Estimates, from a fitted model

Columns: ML-estimated Debye temperature [K]; ML-estimated enthalpy of formation [eV/atom]; ML-estimated thermal conductivity [W/(cm K)]; ML-estimated volume modulus [GPa]; ML-estimated rigidity [GPa]
EuBe2As2 = 353 -0.79 0.09 65 51
Na0.3Ca0.7Cu3Ru4O12 = 521 -1.24 0.059 228 80
Pr(Bi3Co)4 = 168 -0.08 0.034 68 27
YbAgFe4 = 288 -0.02 0.13 109 46
O0.42Au4Sb7.36Sn4.64 (Im-3) = 160 -0.10 0.054 64 19
FAl4Fe = 524 -0.88 0.071 108 63
Mn0.94Sc0.06 = 448 -0.08 0.061 132 78
CoTe0.6Se1.4 = 301 -0.36 0.062 84 46